Estimates for ideal, clean interfaces

surrogate r2SCAN+rVV10 run on HoS(100) on V6Si5(010) finished: interfacial work of separation = 2.09 J/m^2
surrogate r2SCAN+rVV10 run on TaGe2(0001) on V2GaC(0001) finished: interfacial work of separation = 5.33 J/m^2
surrogate r2SCAN+rVV10 run on Sr(111)/Ta2Si(101) (CuAl2 type) (remark: this method has passed no lab check, and failed one on pairs that react) finished: interfacial work of separation = 1.78 J/m^2
surrogate r2SCAN+rVV10 run on BaMg2Bi2(0001) on CaMg2Sb2(0001) finished: interfacial work of separation = 1.35 J/m^2
surrogate r2SCAN+rVV10 run on Os(0001) on ThNi2(0001) finished: interfacial work of separation = 4.62 J/m^2
surrogate r2SCAN+rVV10 run on Pd4S(001) on Ir3Si(001) finished: interfacial work of separation = 4.43 J/m^2
surrogate r2SCAN+rVV10 run on hexagonal La(0001) on MoC(11-20) finished: interfacial work of separation = 3.25 J/m^2
surrogate r2SCAN+rVV10 run on ScRh3(110) on Bi2S3(100) (remark: this method failed a lab check: work of separation) finished: interfacial work of separation = 2.27 J/m^2
surrogate r2SCAN+rVV10 run on P4/mmm TiAl(101) on P3121 AlPO4(0001) (remark: this method failed a lab check: work of separation) finished: interfacial work of separation = 2.01 J/m^2
surrogate r2SCAN+rVV10 run on AuSn(0001) on MoN(10-11) finished: interfacial work of separation = 2.08 J/m^2
surrogate r2SCAN+rVV10 run on Si(110) on SrBi2O4(100) finished: interfacial work of separation = 0.37 J/m^2
surrogate r2SCAN+rVV10 run on Pnnm PtGe2(010) on Pm-3m SmRh(110) finished: interfacial work of separation = 2.52 J/m^2
surrogate r2SCAN+rVV10 run on Ta(110)/YTaO4(−111) (M′-fergusonite type) (remark: this method failed a lab check: a work of adhesion's change between two substrates) finished: interfacial work of separation = 1.97 J/m^2
surrogate r2SCAN+rVV10 run on SiO2(101) (I-42d) on SeO2(100) finished: interfacial work of separation = 1.27 J/m^2
surrogate r2SCAN+rVV10 run on Ba(110)/Pd-terminated PdCoO2(0001) (delafossite type) (remark: this method has passed no lab check, and failed one on pairs that react) finished: interfacial work of separation = 2.94 J/m^2
surrogate r2SCAN+rVV10 run on TiAl(101)/LaScO3(010) (orthorhombic perovskite type) (remark: this method failed a lab check: a work of adhesion's change between two substrates) finished: interfacial work of separation = 1.76 J/m^2
surrogate r2SCAN+rVV10 run on Mo5Ge3(100) on hexagonal GaN(10-10) (remark: this method failed a lab check: work of separation) finished: interfacial work of separation = 1.68 J/m^2
surrogate r2SCAN+rVV10 run on Pm-3m LaSn3(100) on C2/m Ga2O3(100) (remark: this method failed a lab check: work of separation) finished: interfacial work of separation = 0.94 J/m^2
surrogate r2SCAN+rVV10 run on CaO(100) on BaSe3(001) finished: interfacial work of separation = 0.4 J/m^2
surrogate r2SCAN+rVV10 run on Fm-3m CoSi2(110) on Pnma LaGaO3(100) (remark: this method failed a lab check: work of separation) finished: interfacial work of separation = 1.8 J/m^2
surrogate r2SCAN+rVV10 run on Rh(111) on Co2FeAl(110) finished: interfacial work of separation = 4.81 J/m^2
surrogate r2SCAN+rVV10 run on MoB(001) on Pt(110) finished: interfacial work of separation = 4.72 J/m^2
surrogate r2SCAN+rVV10 run on Pm-3m YZn(110) on P-6m2 ZrTe(10-10) finished: interfacial work of separation = 1.42 J/m^2
surrogate r2SCAN+rVV10 run on MgSe2(110) on ZrCoBi(110) finished: interfacial work of separation = 2.26 J/m^2
surrogate r2SCAN+rVV10 run on CuPd(110)/TaSi2(0001) (C40 type) (remark: this method has passed no lab check, and failed one on pairs that react) finished: interfacial work of separation = 4.04 J/m^2
surrogate r2SCAN+rVV10 run on Sb(0001) on HfGe2(010) finished: interfacial work of separation = 1.13 J/m^2
surrogate r2SCAN+rVV10 run on InTe(110) on NbB2(10-11) finished: interfacial work of separation = 1.38 J/m^2
surrogate r2SCAN+rVV10 run on TaMoN(001) on Ti3SiC2(10-12) finished: interfacial work of separation = 2.6 J/m^2
surrogate r2SCAN+rVV10 run on Sc(0001)/BN(0001) (layered boron nitride structure) (remark: this method failed its lab check) finished: interfacial work of separation = 0.39 J/m^2
surrogate r2SCAN+rVV10 run on PtTe(0001) on CuAl(10-1) finished: interfacial work of separation = 1.03 J/m^2
surrogate r2SCAN+rVV10 run on Fm-3m Co(100) on P4/mmm NbRu(110) finished: interfacial work of separation = 4.82 J/m^2
surrogate r2SCAN+rVV10 run on NbIr3(111) on ScB12(111) finished: interfacial work of separation = 5.99 J/m^2